## NaSiBO4 (Cc)
ML-HSE06 results
electronic polarisability: 5.5 Å³ per formula unit

## CaAs2Se4 (P2_1/c), T = 300 K
ML-r2SCAN+rVV10 results
lattice thermal conductivity: 1.1 W m-1 K-1

## O7H5BrN2S (P-1)
ML-r2SCAN + SOC results
r2SCAN+SOC band gap: 3.5 eV

## Sc7Rh2Te2 (scandium rhodium telluride) (Imm2)
ML-r²SCAN results
average interband contribution to Im(ε) in the 800–2500 nm range: 32

## Cs2LiCrC6N6 (P2_1/c)
ML-r²SCAN results
energy separation to the next conduction band of the same spin: 0.0 eV

## Hf7PdO16 (hafnium palladium oxide) (P1)
ML-r2SCAN + SOC results
valence-band spin splitting: 10.9 meV

## KOs4Mn6O15 (potassium osmium manganese oxide) (Im-3m)
ML-r2SCAN+U results
Young's modulus: 173 GPa

## V4Ni21Ge2 (vanadium nickel germanide) (P6/mmm)
ML-r²SCAN results
Pugh ratio (K/G): 2.3